ML-r²SCAN+rVV10 gives NiSnMnTe3 [Cmcm] a N(EF) including spin-orbit coupling of 0.397 per eV per atom. ML-DFT (r2SCAN) gives HfIrCu [Imma] a vibrational contribution to the free energy at 100 K of 20.2 meV per atom. ML-DFT (r2SCAN) predicts that FeAl2Sn [P4/nmm] has a maximum atomic magnetic moment μ_max of 2.02 μB. ML-DFT (r2SCAN) predicts that Zr2GaGe3 [Amm2] has an elastic constant C13 of 59 GPa. ML-DFT (r2SCAN) gives ZrIrP [Pna2_1] a total density of states (TDOS) at EF of 0.216 per eV per atom. ML-DFT (r2SCAN) predicts that Y2ZrRuGa4 [Amm2] has a R at the reflectance dip of 42.4 %. ML-r²SCAN with HSE06 band edges gives O vacancy in SnO2 [C2/c] (remark: further charges may be stable) a (0/-) level's depth below the conduction band minimum of 0.01 eV. ML-DFT (r2SCAN) predicts that Ti5Cr2Ni9Ru4 [P2/c] has an elastic constant C33 of 342 GPa.